In place of calculations or measurements, all entries below give a machine-learned model's estimate of what the named method would yield. Some random noise has been added.

The predicted dopant segregation energy for the Co_i defect sitting between the Sc5Si3 film and the Si (111) surface (remark: an idealized interface), using ML-r²SCAN, is -3.0 eV.
Within the ML-r²SCAN approximation, the energy of segregation (dopant at the optimal interface site minus dopant in the semiconductor) for YSn3 (relaxed from COD 4343790) on Ge (001) with an extra Zn atom between lattice sites at the interface (remark: an idealized interface) takes the value -2.32 eV.
Within ML-r²SCAN, the solute segregation energy (energy with the dopant at its preferred interface site less that with it in the semiconductor) for a substitutional Sn atom at the junction of ScCu and Si (001) (remark: an idealized interface) comes to -0.2 eV.
The ML-r²SCAN result for the dopant segregation energy (positive if the dopant prefers the semiconductor interior to every interface site) of V3Si on SiGe (110) with an extra Na atom between lattice sites at the interface (remark: an idealized interface) is -1.93 eV.
For B substituting for Si located at the Si (110)/Pt3In boundary (remark: an idealized interface), the bulk-to-interface transfer energy (dopant energy at the best interface site minus that in the semiconductor) expected from ML-r²SCAN is -0.6 eV.
With ML-r²SCAN, the dopant segregation energy (positive if the dopant prefers the semiconductor interior to every interface site) for a single Pd interstitial at the boundary between SiGe (001) and a film of Sc (hcp) (remark: an idealized interface) is about -1.2 eV.
ML-r²SCAN puts the best-site segregation energy (interface minus semiconductor interior) for an interface between ZrGe (FeB type) and Ge (110) containing an interstitial Al atom (remark: an idealized interface) at -2.32 eV.
